Neural-network predictions for real and hypothetical materials (not calculations):

amorphous In28Se46S26; ML-r2SCAN+rVV10 (remark: a learned potential made the glass); density 4.7 g/cm³
amorphous 52.6Y2O3-19.8Ta2O5-27.6SiO2 (mol%); ML-r2SCAN+rVV10 (remark: a learned potential made the glass); density 5.7 g/cm³
amorphous Si66Al20P14 oxide; ML-r2SCAN+rVV10 (remark: a learned potential made the glass); density 2.3 g/cm³
a-Ni87P7Zr6; ML-r2SCAN meta-GGA (remark: a learned potential made the glass); density 8.6 g/cm³
a-Zn70Ta30; ML-r2SCAN meta-GGA (remark: a learned potential made the glass); density 10.7 g/cm³
amorphous W96Ge4 oxynitride with 50% N; ML-r2SCAN+rVV10 (remark: a learned potential made the glass); density 8.1 g/cm³
amorphous Fe58Co17B25; ML-r2SCAN meta-GGA (remark: a learned potential made the glass); density 7.5 g/cm³
amorphous 59Ta2O5-41Sc2O3 (mol%); ML-r2SCAN+rVV10 (remark: a learned potential made the glass); density 6.6 g/cm³
a-Co61Al16Nb14Ta9; ML-r2SCAN meta-GGA (remark: a learned potential made the glass); density 9.0 g/cm³
a-Ge16Sn3Se81; ML-r2SCAN+rVV10 (remark: a learned potential made the glass); density 4.3 g/cm³
amorphous 54.9SiO2-41.5HfO2-3.6Al2O3 (mol%); ML-r2SCAN+rVV10 (remark: a learned potential made the glass); density 4.9 g/cm³
amorphous 55.4SnO2-35.9ZrO2-8.7Al2O3 (mol%); ML-r2SCAN+rVV10 (remark: a learned potential made the glass); density 5.8 g/cm³
amorphous B38Ti35Si27 oxide; ML-r2SCAN+rVV10 (remark: a learned potential made the glass); density 2.6 g/cm³
a-Sb46As10Te44; ML-r2SCAN+rVV10 (remark: a learned potential made the glass); density 5.9 g/cm³
amorphous 67ZrO2-33SrO (mol%); ML-r2SCAN+rVV10 (remark: a learned potential made the glass); density 5.0 g/cm³
amorphous 51.3HfO2-41.7ZrO2-7Lu2O3 (mol%); ML-r2SCAN+rVV10 (remark: a learned potential made the glass); density 7.9 g/cm³
a-Si0.68Al0.26B0.06O0.959N0.588; ML-r2SCAN+rVV10 (remark: a learned potential made the glass); density 2.7 g/cm³
a-Hf0.56Mg0.44O1.254N0.204; ML-r2SCAN+rVV10 (remark: a learned potential made the glass); density 7.4 g/cm³
a-Co30B32Ta24W14; ML-r2SCAN meta-GGA (remark: a learned potential made the glass); density 13.1 g/cm³
amorphous Zn81Sn11In8 oxide; ML-r2SCAN+rVV10 (remark: a learned potential made the glass); density 5.9 g/cm³
amorphous 70.4SiO2-27.6GeO2-2La2O3 (mol%); ML-r2SCAN+rVV10 (remark: a learned potential made the glass); density 2.8 g/cm³
a-Si53N21La26; ML-r2SCAN meta-GGA (remark: a learned potential made the glass); density 4.9 g/cm³
amorphous 78.7SiO2-9.3In2O3-12MgO (mol%); ML-r2SCAN+rVV10 (remark: a learned potential made the glass); density 3.1 g/cm³
a-Sb25Ge8Te67; ML-r2SCAN+rVV10 (remark: a learned potential made the glass); density 5.8 g/cm³
amorphous 63.6SnO2-20.1Ga2O3-9.7In2O3-6.5ZnO (mol%); ML-r2SCAN+rVV10 (remark: a learned potential made the glass); density 6.3 g/cm³
amorphous 76ZrO2-24TiO2 (mol%); ML-r2SCAN+rVV10 (remark: a learned potential made the glass); density 5.2 g/cm³
amorphous Co57Y28Hf15 oxide; ML-r2SCAN+rVV10 (remark: a learned potential made the glass); density 6.3 g/cm³
amorphous Cu79Hf21 oxide; ML-r2SCAN+rVV10 (remark: a learned potential made the glass); density 6.9 g/cm³
a-Hf0.62La0.23Al0.15O0.724N0.724; ML-r2SCAN+rVV10 (remark: a learned potential made the glass); density 8.2 g/cm³
amorphous 75.4Bi2O3-24.6TiO2 (mol%); ML-r2SCAN+rVV10 (remark: a learned potential made the glass); density 8.0 g/cm³
amorphous Ti58Co23B14Si5; ML-r2SCAN meta-GGA (remark: a learned potential made the glass); density 5.5 g/cm³
a-Ge58S20Te22; ML-r2SCAN+rVV10 (remark: a learned potential made the glass); density 4.8 g/cm³